{"formula": "TiAl-terminated Ti3AlN(001)–Au(001) interface", "xc": "ML-r²SCAN+rVV10", "remark": "this method failed a lab check", "ideal work of separation [J m⁻²]": 3.5}
{"formula": "Br1 I1 K4 O1", "sg": "I4mm, tetragonal", "xc": "ML-r²SCAN+U+rVV10", "E_form [eV/atom]": -1.6}
{"formula": "Au3 Pd30 Sb2 V10", "sg": "C2/m, monoclinic", "xc": "ML-DFT-r2SCAN", "Drude plasma energy ħΩ_p [eV]": 2.0}
{"formula": "Al1 Mo6 Si1", "sg": "Pm-3, cubic", "xc": "ML-DFT-r2SCAN", "bulk elastic modulus [GPa]": 250}
{"formula": "Al1 H1 Na2 O9 Si3", "sg": "P-1, triclinic", "xc": "ML-DFT-HSE06", "estimated electronic band gap [eV]": 6.6}
{"formula": "LiAgB2Cl8", "sg": "P42/n", "xc": "ML-DFT-r2SCAN", "bulk elastic modulus [GPa]": 12}
{"formula": "In2AsP with a Hf0.9Ti0.1O2 overlayer", "xc": "ML-r²SCAN with hybrid band edges", "remark": "a learned potential made the glass; this method failed a lab check", "conduction band offset (insulator relative to the semiconductor) [eV]": 2.6}
{"formula": "Pbam Bi2Al4O9(100) on P4/nmm BaZrN2(001)", "xc": "ML-r²SCAN+rVV10", "remark": "this method failed a lab check", "ideal work of separation [J m⁻²]": 1.0}
{"formula": "CuGaS2(101) [I-42d]/FeP2(010) [Pnnm]", "xc": "ML-r²SCAN+rVV10 with HSE06 band edges", "Ev(film) - Ev(substrate) [eV]": 0.2}
{"formula": "W2SeS3", "sg": "Pm", "case": "F on S's site", "xc": "ML-r²SCAN+rVV10 with HSE06 band edges", "remark": "further charges may be stable", "E(0/-) - E_VBM [eV]": 1.3}
{"formula": "NiTe2/ML HfS2", "xc": "ML-r²SCAN+rVV10", "work of separation without relaxation [J m⁻²]": 0.3}
{"formula": "ScCu2Ga on Si(001), with segregated Be", "xc": "ML-DFT-r2SCAN", "energy per unit interface area [J m⁻²]": 0.4}
{"formula": "In1 Lu3 O6", "sg": "Ia-3, cubic", "case": "vacancy on the oxygen sublattice (V_O), at the allowed chemical potentials that minimize its formation energy", "xc": "ML-r²SCAN with HSE06 band edges", "remark": "further charges may be stable", "formation energy for EF in the middle of the band gap [eV]": 0.8}
{"formula": "Zn0.3125Cd0.6875Se/Cd0.0625Mg0.9375Se on InP(001)", "xc": "ML-HSE06 with spin–orbit coupling", "remark": "this method failed a lab check", "Ec(second layer) - Ec(first layer) [eV]": 1.0}
{"formula": "SrB2S4", "sg": "P21/c", "xc": "ML-DFT-r2SCAN", "direction-averaged phonon thermal conductivity of the isotopically pure crystal at 300 K from the Boltzmann transport equation with r2SCAN [W m⁻¹ K⁻¹]": 2.2}
{"formula": "IrGe on c-BN(110)", "xc": "ML-DFT-r2SCAN", "energy per unit interface area [J m⁻²]": 3.8}
{"formula": "Ga1 Li1 S5 Se1 Si2", "sg": "Cm, monoclinic", "case": "antisite sulfur on the gallium sublattice (S_Ga)", "xc": "ML-DFT-HSE06", "remark": "further charges may be stable", "E(+/0) - E_VBM [eV]": 1.0}
{"formula": "Be1 Hg3 Te4", "sg": "P1, triclinic", "xc": "ML-DFT-r2SCAN", "bulk elastic modulus [GPa]": 43}
{"formula": "Th2Pt2In", "sg": "P4/mbm", "case": "neutral In vacancy, In-rich", "xc": "ML-DFT-r2SCAN", "formation enthalpy [eV]": 2.2}
{"formula": "monolayer SnS on TiTe2", "xc": "ML-r²SCAN+rVV10 with HSE06 band edges", "remark": "this method failed a lab check", "electron Schottky barrier [eV]": 1.7}
{"formula": "TaB on 6H-SiC(000-1)", "xc": "ML-r²SCAN with HSE06 band edges", "remark": "this method failed a lab check", "electron Schottky barrier [eV]": 1.2}
{"formula": "CaTe(100) [Fm-3m]/AgGaTe2(110) [I-42d]", "xc": "ML-r²SCAN+rVV10 with HSE06 band edges", "Ev(film) - Ev(substrate) [eV]": -0.3}
{"formula": "Au2 Ba1 Ca1 Sr2", "sg": "I4mm, tetragonal", "xc": "ML-DFT-PBEsol", "shear modulus [GPa]": 11}
{"formula": "TiN(100)/ML α-In2Se3 (tetrahedral In down)", "xc": "ML-r²SCAN+rVV10 with HSE06 band edges", "remark": "this method failed a lab check", "electron Schottky barrier [eV]": -0.1}
{"formula": "a-GeAsTe (atomic ratio Ge:As:Te = 18:53:29)", "xc": "ML-r²SCAN+rVV10", "remark": "a learned potential made the glass", "Young's modulus [GPa]": 26}
{"formula": "Mg1 N4 Sr1 Th2", "sg": "Pnma, orthorhombic", "xc": "ML-DFT-r2SCAN", "electron effective mass [m_0]": 0.7}
{"formula": "HfIr3 on BeTe(001)", "xc": "ML-r²SCAN with HSE06 band edges", "remark": "this method failed a lab check", "electron Schottky barrier [eV]": 2.0}
{"formula": "Bi7 Mo1 S48 Sb24", "sg": "Cm, monoclinic", "xc": "ML-r²SCAN+rVV10", "bulk elastic modulus [GPa]": 27}
{"formula": "Co1 Nb1 V1", "sg": "P4/mbm, tetragonal", "case": "(201) face", "xc": "ML-DFT-r2SCAN", "surface energy γ [J m⁻²]": 2.8}
{"formula": "largely disordered Ni3Bi electrode on ZrO2", "xc": "ML-DFT-r2SCAN", "remark": "a learned potential made the glass", "ideal work of separation with unrelaxed surfaces [J m⁻²]": 0.6}
{"formula": "Cd1 Hg1 La1 Sn1", "sg": "P2_1/m, monoclinic", "case": "(001) face", "xc": "ML-r²SCAN+rVV10", "surface energy γ [J m⁻²]": 0.9}
{"formula": "Mn6Cr3Te9Pd5Au2", "sg": "P1", "xc": "ML-DFT-r2SCAN", "bulk elastic modulus [GPa]": 70}